Estimated by a model fitted to DFT

crystal	functional	work of separation [J/m²]
Fd-3m MgAl2O4(111) on R-3 CrCl3(0001)	ML-estimated r²SCAN+rVV10	0.41